# Approximate values from a learned model for known or invented materials (not calculations)

crystal & theory & remark & hole injection barrier [eV] \\
\hline
orthorhombic CuTe(001)/monoclinic Ta₂O₅(100) stack & ML-r2SCAN+rVV10 with HSE06 band edges & this method failed a lab check & 3.94 \\
orthorhombic ZrGe₂(010)/orthorhombic LiC(011) stack & ML-r2SCAN+rVV10 with HSE06 band edges & this method failed a lab check & 4.10 \\
orthorhombic IrSi(011)/cubic ZnS(110) stack & ML-r2SCAN+rVV10 with HSE06 band edges & this method failed a lab check & 1.84 \\
I4/mcm W2B(101) on P63/mmc K3Sb(10-10) & ML-r2SCAN+rVV10 with HSE06 band edges & this method failed a lab check & 1.05 \\
tetragonal WB(001)/rhombohedral ZnGeO₃(0001) stack & ML-r2SCAN+rVV10 with HSE06 band edges & this method failed a lab check & 3.45 \\
trigonal Ta₂C(0001)/tetragonal Bi₂O₂S(103) stack & ML-r2SCAN+rVV10 with HSE06 band edges & this method failed a lab check & 1.64 \\
Cmcm ScGe(001) on P42/mnm ZnSb2O6(100) & ML-r2SCAN+rVV10 with HSE06 band edges & this method failed a lab check & 3.37 \\
bcc Mo(110)/cubic Sc₂O₃(110) stack & ML-r2SCAN+rVV10 with HSE06 band edges & this method failed a lab check & 4.18 \\
tetragonal CrO₂(100)/rhombohedral Bi₂Te₃(0001) stack & ML-r2SCAN+rVV10 with HSE06 band edges & this method failed a lab check & -0.06 \\
cubic SrTl(110)/tetragonal Sr₂TiO₄(001) stack, fit 2 & ML-r2SCAN+rVV10 with HSE06 band edges & this method failed a lab check & 3.35 \\
Fm-3m TaC(100) on P2/c ZnWO4(110) & ML-r2SCAN+rVV10 with HSE06 band edges & this method failed a lab check & 3.92 \\
bcc Nb(111)/β-Mg₂V₂O₇(001) stack & ML-r2SCAN+rVV10 with HSE06 band edges & this method failed a lab check & 3.79 \\
tetragonal ZrSiSe(001)/rhombohedral Bi₂GeTe₄(0001) stack & ML-r2SCAN+rVV10 with HSE06 band edges & this method failed a lab check & 0.37 \\
Pm-3m BaMoO3(110) on Fm-3m RbBr(110) & ML-r2SCAN+rVV10 with HSE06 band edges & this method failed a lab check & 4.23 \\
Fm-3m YP(100) on R-3m B6O(0001) & ML-r2SCAN+rVV10 with HSE06 band edges & this method failed a lab check & 2.51 \\
Fm-3m TiC(100) on P2/c YTaO4(11-1) & ML-r2SCAN+rVV10 with HSE06 band edges & this method failed a lab check & 3.57 \\
trigonal TiSe₂(0001)/cubic AlP(110) stack & ML-r2SCAN+rVV10 with HSE06 band edges & this method failed a lab check & 1.03 \\
cubic TiC(100)/cubic Li₂Te(111) stack, fit 2 & ML-r2SCAN+rVV10 with HSE06 band edges & this method failed a lab check & 0.65 \\
rhombohedral Bi(0001)/orthorhombic K₂Se₃(110) stack & ML-r2SCAN+rVV10 with HSE06 band edges & this method failed a lab check & 0.96 \\
hexagonal LaGa₂(10-12)/cubic LiCl(100) stack & ML-r2SCAN+rVV10 with HSE06 band edges & this method failed a lab check & 5.23 \\
hexagonal AlB₂(0001)/HfO₂(010) [Pbca] stack & ML-r2SCAN+rVV10 with HSE06 band edges & this method failed a lab check & 4.84 \\
AlB2-type YbSi₂(11-20)/tetragonal La₂O₂Te(103) stack, fit 4 & ML-r2SCAN+rVV10 with HSE06 band edges & this method failed a lab check & 1.22 \\
tetragonal HfH₂(101)/SiO₂(100) [I-42d] stack & ML-r2SCAN+rVV10 with HSE06 band edges & this method failed a lab check & 5.08 \\
monoclinic TaSb₂(10-1)/hexagonal BeO(11-20) stack & ML-r2SCAN+rVV10 with HSE06 band edges & this method failed a lab check & 3.80 \\